# Properties predicted by machine learning for real and hypothetical materials

| crystal | symmetry | method | elastic modulus c11 [GPa] |
|---|---|---|---|
| calcium lanthanum gallium germanide (CaLa₂GaGe) | P4/nmm | ML-r2SCAN | 77 |